Surrogate-model predictions

## wurtzite BeO, substitutional Si on the Be site next to Ca occupying one Be site
estimated HSE06 results
E_B (neutral): 0.52 eV

## beta-Si3N4, nearest-neighbor pair of a V_N vacancy and I on the N site
surrogate HSE06 results
binding energy (positive if they attract) (I_N(+1) + v_N(-1) → I_N–v_N(0)): 2.93 eV

## h-BN (space group P63/mmc), Y on B's site next to interstitial vanadium (V, which isn't a vacancy)
ML-estimated HSE06 hybrid DFT results
E_bind (isolated defects minus complex) for Y_B⁰ + vanadium_i⁻¹ → (Y_B–vanadium_i)⁻¹: 1.86 eV

## monoclinic HfO2, Li_i-Ni_i complex
ML-HSE06 results
binding energy (positive if they attract) (Fermi level at the conduction band's bottom): 0.29 eV

## α-Al2O3 (space group R-3c), nearest-neighbor pair of a chromium atom at an interstitial site and substitutional gallium on the aluminum sublattice
ML-predicted HSE06 results
binding energy of the pair in charge state +1: 0.13 eV

## 3C-SiC, N_C substitution paired with an extra, interstitial cobalt atom
ML-predicted HSE06 results
binding energy with pair and constituents neutral: -0.25 eV

## silicon, one O atom in place of a host Si atom with Mn at an interstitial site as its nearest neighbour
ML-predicted HSE06 results
stabilization energy of the pair in O_Si(0) + Mn_i(0) → O_Si–Mn_i(0): 2.15 eV

## HfZrO4 (space group Pc), Ti_Hf-Zn_Hf complex, an ordered alloy
surrogate HSE06 results
binding energy (positive if they attract) (Ti_Hf(+1) + Zn_Hf(+1) → Ti_Hf–Zn_Hf(+2)): 0.33 eV